According to ML-r2SCAN meta-GGA, Au3 Pd2 Zn10 in Cmmm has an average linear thermal expansivity at room temperature of 17.9 ×10⁻⁶ K⁻¹.
At the ML-r2SCAN meta-GGA level, largely disordered BaSr on top of amorphous HfSiO4 (remark: a learned potential made the glass; this method failed a lab check) shows an eWF of 3.56 eV.
According to ML-r2SCAN+rVV10, the O_Se–Se_O double antisite in Mo2 O1 Se3 in P3m1 (charge: 0) has a formation energy of a close antisite pair of 0.20 eV.
According to ML-G0W0 with spin-orbit coupling, Li2 Se4 Si1 Zn1 in I-42m has a predicted energy gap of 3.60 eV.
At the ML-r2SCAN+U level, Ag1 Cd2 Mg2 O12 V3 in I4_1/acd shows a G-modulus of 45.0 GPa.
At the ML-r2SCAN meta-GGA level, Ca3 Ga4 in Immm shows a Drude plasma energy ħΩ_p of 3.42 eV.
At the ML-r2SCAN+rVV10 level, the (001) face of Br1 Cs1 F3 Sb1 in P-1 shows an ionization potential (IP) of 6.50 eV.
According to ML-r2SCAN meta-GGA, amorphous S92Mg8 oxide (remark: a learned potential made the glass) has a formation energy of -2.04 eV/atom.